Estimated by a model fitted to DFT

Calculations on hexagonal WC(11-20) on top of cubic Rb$_2$Se(111) with surrogate r2SCAN+rVV10 (remark: this method failed a lab check: work of separation) yield a work per unit area to separate the interface into two free surfaces of 1.17 J/m^2.
With surrogate r2SCAN+rVV10, we obtain for C2/m Al2O3(100) on R-3m SrCN2(01-12) a work per unit area to separate the interface into two free surfaces of 0.97 J/m^2.